intermetallic Sc3Rh4Cd (R-3m, #166), cadmium–rhodium anti-site defect pair, charge: 0 by ML-r2SCAN → ΔE for site exchange of a nearby atom pair 0.85 eV
CdPdSb (cadmium palladium antimonide) (F-43m, #216), cadmium–antimony anti-site defect pair, charge: 0 by ML-r2SCAN → ΔE for site exchange of a nearby atom pair 1.00 eV
Mg3NiSe4 (magnesium nickel selenide) (P-43m, #215), magnesium–nickel anti-site defect pair, charge: 0 by ML-r2SCAN+rVV10 → ΔE for site exchange of a nearby atom pair -0.04 eV
V4ON3 (Pm-3m), N and O on each other's sites, charge: 0 by ML-r2SCAN → ΔE for site exchange of a nearby atom pair -0.27 eV
CoFeAl4S8 (F-43m), Co and Fe on each other's sites, charge: 0 by ML-r2SCAN → ΔE for site exchange of a nearby atom pair -0.02 eV
BaAl2O4 (P21/c), Ba and Al on each other's sites, charge: 0 by ML-r2SCAN → ΔE for site exchange of a nearby atom pair 4.92 eV
intermetallic La2Pd16Ag (P21/c, #14), silver–palladium anti-site defect pair, charge: 0 by ML-r2SCAN → ΔE for site exchange of a nearby atom pair -0.18 eV
LuBi3O6 (lutetium bismuth oxide) (Ia-3, #206), lutetium–bismuth anti-site defect pair, charge: 0 by ML-r2SCAN → ΔE for site exchange of a nearby atom pair 0.69 eV
W4Ge3 (tungsten germanide) (Cm, #8), germanium–tungsten anti-site defect pair, charge: 0 by ML-r2SCAN → ΔE for site exchange of a nearby atom pair 2.08 eV
BaIn2O4 (barium indium oxide) (C2/m, #12), barium–indium anti-site defect pair, charge: 0 by ML-r2SCAN+rVV10 → ΔE for site exchange of a nearby atom pair 2.24 eV
Fe6SnIr4Pt4Rh (Cmmm, #65), iron–tin anti-site defect pair, charge: 0 by ML-r2SCAN → ΔE for site exchange of a nearby atom pair -0.03 eV
Ti4GaN3 (titanium gallium nitride) (Pm-3m, #221), gallium–nitrogen anti-site defect pair, charge: 0 by ML-r2SCAN → ΔE for site exchange of a nearby atom pair 5.82 eV
WGe2 (I4/mmm), Ge and W on each other's sites, charge: 0 by ML-r2SCAN → ΔE for site exchange of a nearby atom pair 4.27 eV
Bi2Te2O7 (Fd-3m, #227), bismuth–tellurium anti-site defect pair, charge: 0 by ML-r2SCAN → ΔE for site exchange of a nearby atom pair 0.31 eV
Sr3Tc4O12 (strontium technetium oxide) (Im-3m, #229), technetium–strontium anti-site defect pair, charge: 0 by ML-r2SCAN → ΔE for site exchange of a nearby atom pair 5.36 eV
ordered In0.75Al0.25N (Cm, #8), aluminum–indium anti-site defect pair, charge: 0 by ML-r2SCAN → ΔE for site exchange of a nearby atom pair -0.47 eV
intermetallic Y3Rh (P212121, #19), rhodium–yttrium anti-site defect pair, charge: 0 by ML-r2SCAN → ΔE for site exchange of a nearby atom pair 3.67 eV
Ba11SnO12 (barium tin oxide) (Cm, #8), barium–tin anti-site defect pair, charge: 0 by ML-r2SCAN+U → ΔE for site exchange of a nearby atom pair 0.51 eV
TlCd2Br5 (thallium cadmium bromide) (I4/mcm, #140), thallium–cadmium anti-site defect pair, charge: 0 by ML-r2SCAN+rVV10 → ΔE for site exchange of a nearby atom pair 0.82 eV
Na2CdSiO4 (I-4, #82), sodium–cadmium anti-site defect pair, charge: 0 by ML-r2SCAN → ΔE for site exchange of a nearby atom pair 0.80 eV
Sm3NiAlS7 (samarium nickel aluminum sulfide) (P63, #173), samarium–sulfur anti-site defect pair, charge: 0 by ML-r2SCAN → ΔE for site exchange of a nearby atom pair 7.14 eV
Pt2ZrSe4 (platinum zirconium selenide) (I41/a, #88), zirconium–selenium anti-site defect pair, charge: 0 by ML-r2SCAN+rVV10 → ΔE for site exchange of a nearby atom pair 5.00 eV
intermetallic Ca2Ta (R-3m, #166), calcium–tantalum anti-site defect pair, charge: 0 by ML-r2SCAN+rVV10 → ΔE for site exchange of a nearby atom pair 1.70 eV
C2A (P-3m1, #164), calcium–aluminum anti-site defect pair, charge: 0 by ML-r2SCAN → ΔE for site exchange of a nearby atom pair 2.31 eV